ML estimates for real and hypothetical materials (not first-principles results)

With ML-r2SCAN+rVV10, we obtain for P-3m1 CaMg2N2(10-11) on R-3m SrSiN2(11-20) a shortest nearest-neighbor distance across the interface of 2.00 angstrom.